Compound  Symmetry  System  Method  Remark  Ionization energy [eV]
Br1 Cd1 Cl1  #62  (101) slab, from the bulk band edges  ML-HSE06  -  8.16
Ga1 Mg3 N3  #176  (10-11) slab, from the bulk band edges  ML-HSE06  -  4.69
Cd1 Cu2 S4 Si1  #2  (010) slab, from the bulk band edges  ML-HSE06  -  5.95
Cs4 In2 O7 Rb4  #14  (010) slab, from the bulk band edges  ML-r²SCAN  -  2.61
As2 Mg2 O7  #147  (10-13) slab, from the bulk band edges  ML-r²SCAN  -  8.42
As4 S12 Zr1  #142  (102) slab, from the bulk band edges  ML-HSE06  -  6.67
Mg1 O4 Sc2  #63  (001) slab, from the bulk band edges  ML-HSE06  -  7.24
ZnScInSe4  P21/m  (100) surface, from the bulk band edges  ML-HSE06  -  6.27
Ca8 S9 Se3 Sr4  #36  (110) slab, from the bulk band edges  ML-r2SCAN+rVV10  -  5.02
Cl1 H1 Rb1  #14  (310) slab, from the bulk band edges  ML-r2SCAN+rVV10  -  6.27
B1 N5 Sn3  #10  (101) slab, from the bulk band edges  ML-HSE06  -  6.05
Ag2Se  Cmcm  (010) surface, from the bulk band edges  ML-HSE06  -  6.12
O3 Si1 Sn1  #148  (0001) slab, from the bulk band edges  ML-r2SCAN+rVV10  -  4.77
P3 S15 Se1 Sr3 Zn4  #2  (100) slab, from the bulk band edges  ML-HSE06  -  6.15
C20H10O4  P-1  (1-21) surface, from the bulk band edges  ML-r²SCAN  -  5.75
Ca2MgSi2O7  P-421m  (111) surface, from the bulk band edges  ML-HSE06  -  7.44
Rh1 S1 Sb1  #198  (110) slab, from the bulk band edges  ML-HSE06  -  5.48
Sb2 Sr2 Zn1  #72  (001) slab, from the bulk band edges  ML-r2SCAN+rVV10  -  3.28
Ga2 O7 Ra1 Sb2  #155  (01-12) slab, from the bulk band edges  ML-r²SCAN  -  6.12
Ga10 La2 O21 Si2 Ti5  #64  (010) slab, from the bulk band edges  ML-HSE06  -  5.35
NaRhF6  R-3  (0001) surface, from the bulk band edges  ML-r²SCAN  -  8.57
C1 Li2 S3  #15  (11-1) slab, from the bulk band edges  ML-r2SCAN+rVV10  -  5.51
O4 Se1 Si1 Y2  #57  (100) slab, from the bulk band edges  ML-r²SCAN  -  5.78
As3 Sb1  #8  (100) slab, from the bulk band edges  ML-r2SCAN+rVV10  -  4.50
Ba1 Cd1 O5 Pr2  #140  (100) slab, from the bulk band edges  ML-r²SCAN  4f levels left out  4.11
Ba1 Mn1 S2  #63  (131) slab, from the bulk band edges  ML-HSE06  -  5.01
Ca3 O7 Zr2  #139  (111) slab, from the bulk band edges  ML-HSE06  -  5.73
Zn4OS3  P-43m  (210) surface, from the bulk band edges  ML-HSE06  -  6.66
SmTaO4  C2/c  (010) surface, from the bulk band edges  ML-HSE06  4f levels left out  8.36
Cs2 O8 P2 Pu1  #164  (10-11) slab, from the bulk band edges  ML-r2SCAN+U  -  5.68
Mg2Cd3ZnO6  C2/m  (100) surface, from the bulk band edges  ML-r²SCAN  -  5.12
Ca1 O1  #31  (130) slab, from the bulk band edges  ML-r2SCAN+rVV10  -  4.06